Estimated by a model fitted to DFT

monoclinic Ta6S(001)/cubic Co2MnSn(110) stack by ML-predicted r²SCAN+rVV10 → work of separation 4.4 J/m²
cubic Ti2C(100)/hexagonal Ta5N6(0001) stack by ML-predicted r²SCAN+rVV10 → work of separation 2.28 J/m²
Sc-terminated ScB2(0001)/Re(0001) interface by ML-predicted r²SCAN+rVV10 (remark: this method has passed no lab check, and failed one on pairs that react) → work of separation 4.11 J/m²
orthorhombic AuSn4(110)/cubic K2SiF6(111) stack by ML-predicted r²SCAN+rVV10 (remark: this method failed a lab check: work of separation) → work of separation 0.19 J/m²
tetragonal BaNb7O9(001)/tetragonal Mo2B(211) stack by ML-predicted r²SCAN+rVV10 → work of separation 1.85 J/m²
tetragonal CdSnP2(100)/orthorhombic BaTiO3(010) stack by ML-predicted r²SCAN+rVV10 → work of separation 0.64 J/m²
Hf(0001) on SrMoO4(112) (scheelite structure) by ML-predicted r²SCAN+rVV10 (remark: this method failed a lab check: a work of adhesion's change between two substrates) → work of separation 2.45 J/m²
orthorhombic SrBi2Ta2O9(100)/hexagonal PbI2(0001) [4H polytype] stack by ML-predicted r²SCAN+rVV10 → work of separation 0.27 J/m²
rhombohedral LaCuO2(01-12)/cubic GaP(100) stack by ML-predicted r²SCAN+rVV10 → work of separation 1.15 J/m²
cubic NiAl(110)/rhombohedral Sr2NI(10-14) stack by ML-predicted r²SCAN+rVV10 (remark: this method failed a lab check: work of separation) → work of separation 1.13 J/m²
cubic Ti3AlN(100)/orthorhombic RuP2(101) stack by ML-predicted r²SCAN+rVV10 (remark: this method failed a lab check: work of separation) → work of separation 3.74 J/m²
cubic Ir2P(100)/rhombohedral Al4C3(0001) stack by ML-predicted r²SCAN+rVV10 (remark: this method failed a lab check: work of separation) → work of separation 3.53 J/m²